Estimates, from a fitted model

ML-estimated energy gap [electron-volts]:
Cd0.96Ba0.04Se [P63mc] 1.86
SnSb0.64Bi1.36S4 0.98
CsAg2In3Se4S2 1.74
SnS0.97Se0.03 [Fm-3m] 0.81
Ta2FeN2O11 2.75
GdSBiO2 1.60
YbZnS3 2.16
Sn0.92Ge6Si0.08Te10 0.74